Machine-learning estimates, not calculations

ML-predicted r2SCAN+rVV10 run on YPt3(111) [Pm-3m]/ZrB12(111) [Fm-3m] junction finished: work of separation per unit area = 3.96 J m⁻²
ML-predicted r2SCAN+rVV10 run on CuRhO2(10-11) [R-3m]/TiCoSb(100) [F-43m] junction finished: work of separation per unit area = 2.7 J m⁻²
ML-predicted r2SCAN+rVV10 run on V(110)/rutile-type SnO2(110) interface (remark: this method failed a lab check: a work of adhesion's change between two substrates) finished: interface separation energy = 4.6 J m⁻²
ML-predicted r2SCAN+rVV10 run on PbTe(100) [Fm-3m]/Bi12SiO20(100) [I23] junction finished: work of separation per unit area = 0.65 J m⁻²
ML-predicted r2SCAN+rVV10 run on Tl(0001)/rock salt-type HfC(110) interface (remark: this method has passed no lab check, and failed one on pairs that react) finished: interface separation energy = 1.97 J m⁻²
ML-predicted r2SCAN+rVV10 run on In(101) [I4/mmm]/LaGaO3(110) [Pnma] junction (remark: this method failed a lab check: work of separation) finished: work of separation per unit area = 0.76 J m⁻²
ML-predicted r2SCAN+rVV10 run on P-6m2 WN(10-10) on Pm-3m RuAl(110) finished: work of separation per unit area = 3.06 J m⁻²
ML-predicted r2SCAN+rVV10 run on LaPt2(110) [Fd-3m]/GaAs(110) [F-43m] junction (remark: this method failed a lab check: work of separation) finished: work of separation per unit area = 1.89 J m⁻²
ML-predicted r2SCAN+rVV10 run on TiRe(110) [Pm-3m]/NdCd(110) [Pm-3m] junction finished: work of separation per unit area = 3.2 J m⁻²
ML-predicted r2SCAN+rVV10 run on ZnS(110) [F-43m]/V2MoO8(010) [Cmm2] junction finished: work of separation per unit area = 0.65 J m⁻²
ML-predicted r2SCAN+rVV10 run on CoSi2(110) [Fm-3m]/InTe(111) [Fm-3m] junction finished: work of separation per unit area = 1.6 J m⁻²
ML-predicted r2SCAN+rVV10 run on SrPd5(10-10) [P6/mmm]/NaMgF3(010) [Pnma] junction (remark: this method failed a lab check: work of separation) finished: work of separation per unit area = 0.73 J m⁻²
ML-predicted r2SCAN+rVV10 run on Si3Ge(112) [P-4m2] [diamond structure (110)]/TlBr(110) [Pm-3m] junction finished: work of separation per unit area = 0.81 J m⁻²
ML-predicted r2SCAN+rVV10 run on Tl(0001)/Al-ended 211 MAX-type Ti2AlC(0001) interface (remark: this method has passed no lab check, and failed one on pairs that react) finished: interface separation energy = 1.14 J m⁻²
ML-predicted r2SCAN+rVV10 run on P63/mmc Ru(10-10) on Cmc21 Bi2GeO5(110) (remark: this method failed a lab check: work of separation) finished: work of separation per unit area = 1.87 J m⁻²
ML-predicted r2SCAN+rVV10 run on Ca2Ta2O7(100) [Fd-3m]/CaTe(100) [Fm-3m] junction finished: work of separation per unit area = 0.82 J m⁻²